Estimated by a model fitted to DFT

Formula	Functional	Remark	Interfacial work of separation [J/m^2]
TaSi2(10-11)/TlAgTe(100) interface	estimated r2SCAN+rVV10	this method failed a lab check: work of separation	1.14
Nb4AlC3(0001)/CdTe(100) interface	estimated r2SCAN+rVV10	this method failed a lab check: work of separation	2.06
ZrRu(110)/BaAg2(112) interface	estimated r2SCAN+rVV10	-	2.05
In(110)/RbErO2(10-14) interface	estimated r2SCAN+rVV10	this method failed a lab check: work of separation	0.65
Fm-3m SrCl2(110) on P3121 AlPO4(10-10)	estimated r2SCAN+rVV10	-	0.79
Pm-3m ThRh3(100) on P-6m2 MoC(10-10)	estimated r2SCAN+rVV10	-	5.87
P42/mnm Ti2N(111) on P4/mmm FePt(101)	estimated r2SCAN+rVV10	-	4.16
Cu(100)/Pd4S(100) interface	estimated r2SCAN+rVV10	-	3.37
PrCd(100)/PtTe(0001) interface	estimated r2SCAN+rVV10	-	1.94
Tc(0001)/K2PdCl4(100) interface	estimated r2SCAN+rVV10	this method failed a lab check: work of separation	0.8
HfB12(110)/SrSb2O6(10-11) interface	estimated r2SCAN+rVV10	this method failed a lab check: work of separation	2.88
CuAu(101)/Zr(10-11) interface	estimated r2SCAN+rVV10	-	3.52
Ti2AlN(10-10)/BaZnO2(10-10) interface	estimated r2SCAN+rVV10	this method failed a lab check: work of separation	2.08
Pb(111) coating on Y2Si2O7(111)	estimated r2SCAN+rVV10	this method failed a lab check: a work of adhesion's change between two substrates	0.46
R-3c Al2O3(0001) on P63/mmc SrCuAs(0001)	estimated r2SCAN+rVV10	-	1.38
Cu3Sn(001)/Ag2BaS2(0001) interface	estimated r2SCAN+rVV10	this method failed a lab check: work of separation	1.12
AlF3(01-12)/Ge(111) interface	estimated r2SCAN+rVV10	-	0.63
P-421m AgYTe2(001) on P212121 Ag2SiO3(001)	estimated r2SCAN+rVV10	-	1.31
TaSe3(10-1)/Rb2PtS2(011) interface	estimated r2SCAN+rVV10	this method failed a lab check: work of separation	0.4
V2AlC(10-10)/In(101) interface	estimated r2SCAN+rVV10	-	1.64
Mo5Si3(101)/Tm(10-10) interface	estimated r2SCAN+rVV10	-	3.51
ZnCl2(100)/CaWO4(101) interface	estimated r2SCAN+rVV10	-	0.74
Zn(0001)/SnF4(001) interface	estimated r2SCAN+rVV10	this method failed a lab check: work of separation	0.43
TiTe2(0001)/CuInO2(01-12) interface	estimated r2SCAN+rVV10	this method failed a lab check: work of separation	0.54